Learned estimates of DFT results for materials that may not exist

Calculations on the (110) surface of AgHg2BSe4 (Pmn21) (from the bulk band edges) with ML-hybrid DFT (HSE06) yield a valence band maximum below the vacuum level of 5.8 eV.
With ML-DFT (r2SCAN), we obtain for a film of Ni on GaSb(001) a specific interface energy γi of 0.7 J/m^2.
With ML-DFT (r2SCAN), we obtain for V_Fe⁰ in FeNi₄ (I4/m) (Fe-rich regime) a defect formation energy of 2.0 eV.
With ML-r2SCAN+U and HSE06, we obtain for BaCuVO₄ (P2₁) a low-frequency dielectric constant of 10.
Calculations on Zr₃Mg₃N (Fd3̄m) with ML-DFT (r2SCAN) yield a room-temperature resistivity of 142 micro-ohm cm.
With ML-HSE06 with spin-orbit coupling where it matters, over all directions, we obtain for PrSbO₄ (P2₁/c) a me* of 0.5 m_e.
Calculations on a neutral S vacancy in Ag2MnSiS4 (I-42m) (S-rich) with ML-HSE06+D3 yield a defect formation energy of 2.6 eV.
Calculations on hexagonal WB₂(101̄2) on a cubic GaP(111)B substrate with ML-r2SCAN+rVV10 with HSE06 band edges (remark: this method failed a lab check) yield an electron barrier height of 1.4 eV.
Calculations on Be_Tb in CsTbBeSe₃ (Cmcm) with ML-r2SCAN+rVV10 with HSE06 band edges (remark: further charges may be stable; 4f levels left out) yield a (1+/0) donor level above the valence band of 0.5 eV.
Calculations on the (110) surface plane of La₃P₂ (Pnma) with ML-DFT (r2SCAN) yield a workfunction of 2.7 eV.
With ML-r2SCAN+rVV10, we obtain for monoclinic Sr₂B₂O₅(100) with a cubic PrH₂(110) overlayer, lattice match 3 (remark: this method failed a lab check) a work of separation per unit area of 1.0 J/m^2.
Calculations on Sc₉Zn₂Ag₆Mo₂Rh (P3̄m1) with ML-DFT (r2SCAN) yield a shear modulus of elasticity of 34 GPa.
Calculations on (Ga,Ho)Ox-inserted amorphous SiO₂/HfO₂ (inserted cations: 75% Ga, 25% Ho) with ML-DFT (r2SCAN) (remark: a learned potential made the glass; this method failed a lab check; the HfO2 is largely crystalline) yield a ΔVth of -0.02 V.
With ML-DFT (r2SCAN), we obtain for PtCoO₃ (I4/m) a me* of 2.3 m_e.
With ML-r2SCAN+rVV10, we obtain for a-Y₂O₃–SiO₂ (81.8 mol% Y₂O₃, 18.2 mol% SiO₂) (remark: a learned potential made the glass) a formation energy E_f of -3.8 eV per atom.
With ML-DFT (r2SCAN), we obtain for GaO₂ (P4₂/mnm) a compression modulus of 223 GPa.
With ML-r2SCAN+rVV10, we obtain for a-SiO₂–TiO₂–SrO (67 mol% SiO₂, 18 mol% TiO₂, 15 mol% SrO) (remark: a learned potential made the glass) a mass density (ρ) of 2.9 g/cc.
With ML-r2SCAN+rVV10, we obtain for tetragonal BaTiO₃(110) with a eulytine-type Bi₄Ge₃O₁₂(110) overlayer (remark: this method failed a lab check) a work of separation per unit area of 1.3 J/m^2.
Calculations on the (010) surface plane of CaSn₂O₅ (Cmcm) with ML-DFT (r2SCAN) yield a valence band maximum below the vacuum level of 6.4 eV.
With ML-r2SCAN+rVV10, we obtain for K₂LiCaF₅ (Cmc2₁) a valence-band hole effective mass of 14 m_e.
With an ML model of the study of a defect (r2SCAN, against HSE06's band edges), we obtain for Hᵢ in magnesium germanium phosphide (I4̄2d) (remark: further charges may be stable) a formation energy of the defect with the Fermi level at mid-gap, under growth conditions that favour it of 1.5 eV.
Calculations on P4/mmm PdHg(110) on P42/mnm RuO2(100), fit 4 with ML-r2SCAN+rVV10 (remark: this method failed a lab check) yield a work of separation per unit area of 1.1 J/m^2.
Calculations on S_Hg in Cd₄HgS₅ (R3m) with ML-r2SCAN with HSE06 band edges (remark: further charges may be stable) yield a (1+/0) donor level above the valence band of 0.6 eV.
Calculations on the cubic ZnFe₂O₄(110)/ReO3-type ScF₃(100) interface with ML-r2SCAN+rVV10 with HSE06 band edges yield a valence band offset (ZnFe₂O₄ relative to ScF₃) of 3.5 eV.